Surrogate-model predictions

[ML-predicted HSE] ferroelectric orthorhombic hafnium oxide, pair made of a Cu interstitial and a vanadium interstitial (remark: shallow levels aren't counted): transition level above valence band (-2/-3) = 5.59 eV